1. tetragonal Mn2Au(001) deposited on tetragonal MgF2(101): ML-r2SCAN+rVV10 (remark: this method failed a lab check) ideal work of separation 0.66 J/m^2
2. Fe2Sn3Sb3F21 in P21: ML-HSE06 optical permittivity ε_opt 2.65
3. CdF2(111)–In(101) interface: ML-r2SCAN+rVV10 with HSE06 band edges φBn 0.13 eV
4. BaGa2I6 in P42/m: ML-DD-r2SCANH with spin-orbit coupling predicted band-gap energy 4.09 eV
5. La2InSb4 in P-4m2, (001) surface: ML-r2SCAN+rVV10 workfunction 4.57 eV
6. Mg15ZnS16 in Cmm2, temperature: 300: ML-r2SCAN direction-averaged phonon thermal conductivity of the isotopically pure crystal at room temperature from the Boltzmann transport equation with r2SCAN 15.8 W/(m·K)
7. CoAl2Se4 in Pna21: ML-HSE06 predicted band-gap energy 2.86 eV
8. lanthanum tantalate in P21/c: ML-r2SCAN direction-averaged phonon thermal conductivity of the isotopically pure crystal at room temperature from the Boltzmann transport equation with r2SCAN 2.50 W/(m·K)
9. cubic HfO2(110)/cubic LiI(100): ML-r2SCAN+rVV10 with HSE06 band edges barrier height for holes going from HfO2 to LiI -1.79 eV
10. amorphous Dy2Zn2O5/ML WSe2 heterojunction: ML-r2SCAN with hybrid band edges (remark: a learned potential made the glass; this method failed a lab check; 4f levels left out) conduction band offset (barrier for electrons) 1.36 eV
11. MgO in Fm-3m, P on Mg's site: ML-HSE06 (remark: further charges may be stable) (−/0) CTL above the VBM 5.76 eV
12. CuMo on amorphous ZrO2: ML-r2SCAN (remark: a learned potential made the glass) unrelaxed W_sep 1.76 J/m^2
13. Mg2Al4Ti5O18 in P1: ML-HSE06 predicted band-gap energy 4.72 eV
14. Pnma Ir3Si4(100) on Imm2 Cu2SnTe3(010): ML-r2SCAN+rVV10 (remark: this method failed a lab check) ideal work of separation 1.39 J/m^2
15. Na3AlAs2 in Ibam, Al/Na site exchange, charge: 0: ML-r2SCAN E_f (close antisite pair) 2.00 eV
16. Rb6Si8Ni3Sb8Te9As12 in P-1: ML-r2SCAN r2SCAN electronic dielectric constant 10.6